Q: What does ML-r2SCAN+rVV10 with HSE06 band edges give for ML GaSe contacted by Ru(101̄0) (remark: this method failed a lab check)?
A: The barrier height ΦBn is 0.97 eV.

Task: estimate the ML-r2SCAN+rVV10 with HSE06 band edges result for ML WSSe (Se side down) contacted by Al(110) (remark: this method failed a lab check).
Answer: barrier height ΦBn 0.69 eV

Task: estimate the ML-r2SCAN+rVV10 with HSE06 band edges result for ML GeSe contacted by Rh(100) (remark: this method failed a lab check).
Answer: barrier height ΦBn 0.64 eV

Q: What does ML-r2SCAN+rVV10 with HSE06 band edges give for ML ZrS₃ contacted by Pd(110) (remark: this method failed a lab check)?
A: The barrier height ΦBn is 0.47 eV.

Q: What does ML-r2SCAN+rVV10 with HSE06 band edges give for monolayer h-BN on Hf(0001) (remark: this method failed a lab check)?
A: The barrier height ΦBn is 2.02 eV.

Q: What does ML-r2SCAN+rVV10 with HSE06 band edges give for ML MoSi₂N₄ contacted by TiSe₂ (remark: this method failed a lab check)?
A: The barrier height ΦBn is 1.79 eV.

Task: estimate the ML-r2SCAN+rVV10 with HSE06 band edges result for ML SnSe₂ contacted by Ti(0001) (remark: this method failed a lab check).
Answer: barrier height ΦBn 0.66 eV

Task: estimate the ML-r2SCAN+rVV10 with HSE06 band edges result for ML HfS₂ contacted by Ni(100) (remark: this method failed a lab check).
Answer: barrier height ΦBn 0.43 eV

Task: estimate the ML-r2SCAN+rVV10 with HSE06 band edges result for ML PdSe₂ contacted by HfN(100) (remark: this method failed a lab check).
Answer: barrier height ΦBn 1.00 eV

Task: estimate the ML-r2SCAN+rVV10 with HSE06 band edges result for ML GaS contacted by Nb(100) (remark: this method failed a lab check).
Answer: barrier height ΦBn 1.71 eV

Q: What does ML-r2SCAN+rVV10 with HSE06 band edges give for monolayer MoSi2N4 on Ta(100) (remark: this method failed a lab check)?
A: The barrier height ΦBn is -0.03 eV.

Q: What does ML-r2SCAN+rVV10 with HSE06 band edges give for ML GaS contacted by Re(101̄0) (remark: this method failed a lab check)?
A: The barrier height ΦBn is 0.89 eV.

Q: What does ML-r2SCAN+rVV10 with HSE06 band edges give for monolayer ZrS3 on Pt(110) (remark: this method failed a lab check)?
A: The barrier height ΦBn is 0.35 eV.

Task: estimate the ML-r2SCAN+rVV10 with HSE06 band edges result for ML WS₂ contacted by Nb₂CS₂ (remark: this method failed a lab check).
Answer: barrier height ΦBn 1.76 eV

Q: What does ML-r2SCAN+rVV10 with HSE06 band edges give for monolayer ZrNCl on Pd(100) (remark: this method failed a lab check)?
A: The barrier height ΦBn is 0.20 eV.

Q: What does ML-r2SCAN+rVV10 with HSE06 band edges give for monolayer SnS2 on ZrN(100) (remark: this method failed a lab check)?
A: The barrier height ΦBn is 0.18 eV.